Machine-learning estimates, not calculations

crystal, symmetry, case, method, remark, result
3C-GaP, -, Ba on Ga's site next to Se on P's site, ML-estimated HSE06, shallow levels aren't counted, position of the +1/0 level above the VBM 0.19 eV
wurtzite AlN, "P6₃mc, hexagonal", complex formed by substitutional Li on the Al site and interstitial vanadium, ML-predicted hybrid DFT (HSE06), shallow levels aren't counted, (+1/+2) thermodynamic transition level above the valence band edge 1.26 eV
α-Al2O3, -, 1NN complex of interstitial Mn with a single Si atom replacing Al, ML-HSE06, shallow levels aren't counted, position of the +5/+4 level above the VBM 0.32 eV
monoclinic HfO2, -, K substituting for Hf in the first coordination shell of N at an interstitial site, estimated HSE06, shallow levels aren't counted, thermodynamic 0/-1 level above the valence band 1.87 eV
3C-SiC, F-43m, Fe atom at an interstitial site beside Ge substituting for C, surrogate HSE06, shallow levels aren't counted, +3/+2 ionization level above the VBM 0.01 eV
β-Ga2O3, -, substitutional Fe on the Ga sublattice beside C in place of one O atom, ML-HSE06, shallow levels aren't counted, location of ε(0/-1) above the valence band edge 3.59 eV
monoclinic ZrO2, P21/c, phosphorus replacing an oxygen atom beside aluminum replacing a zirconium atom, estimated HSE06, shallow levels aren't counted, energy of the +6/+4 transition above the valence band top 1.38 eV
zinc-blende InP, -, first-neighbour pair formed by substitutional Ga on the P site and Ge on the In sublattice, surrogate HSE06, shallow levels aren't counted, ε(+2/+1) − E_V 0.16 eV